Surrogate-model predictions for real and hypothetical materials (not first-principles results):

Calculations on P solute in Al at 850 K with ML-DFT-r2SCAN yield a ΔG_seg (bulk → GB) of -0.56 eV. Calculations on Tl solute in Au at 800 K with ML-DFT-r2SCAN yield a ΔG_seg (bulk → GB) of -0.37 eV. Calculations on Y solute in Mo at 500 K with ML-DFT-r2SCAN yield a ΔG_seg (bulk → GB) of -1.45 eV. Calculations on Ni solute in Ti at 900 K with ML-DFT-r2SCAN yield a ΔG_seg (bulk → GB) of -0.63 eV. Calculations on H in Cu at 750 K with ML-DFT-r2SCAN yield a ΔG_seg (bulk → GB) of -0.20 eV. Calculations on Mn solute in Al at 500 K with ML-DFT-r2SCAN yield a ΔG_seg (bulk → GB) of -0.10 eV. With ML-DFT-r2SCAN, we obtain for Cr solute in W at 550 K a ΔG_seg (bulk → GB) of -0.63 eV. With ML-DFT-r2SCAN, we obtain for Bi in Ta at 450 K a ΔG_seg (bulk → GB) of -0.76 eV. Calculations on Y solute in Au at 450 K with ML-DFT-r2SCAN yield a ΔG_seg (bulk → GB) of -0.48 eV. Calculations on Au solute in Ni at 550 K with ML-DFT-r2SCAN yield a ΔG_seg (bulk → GB) of -0.61 eV. With ML-DFT-r2SCAN, we obtain for Zr solute in Ta at 800 K a ΔG_seg (bulk → GB) of -0.52 eV. With ML-DFT-r2SCAN, we obtain for Bi solute in W at 750 K a ΔG_seg (bulk → GB) of -2.32 eV. Calculations on Ga solute in Ag at 800 K with ML-DFT-r2SCAN yield a ΔG_seg (bulk → GB) of -0.19 eV. Calculations on Sr solute in Pt at 450 K with ML-DFT-r2SCAN yield a ΔG_seg (bulk → GB) of -1.55 eV. Calculations on Cr solute in Cu at 750 K with ML-DFT-r2SCAN yield a ΔG_seg (bulk → GB) of -0.30 eV. With ML-DFT-r2SCAN, we obtain for Rh in Cu at 650 K a ΔG_seg (bulk → GB) of -0.13 eV.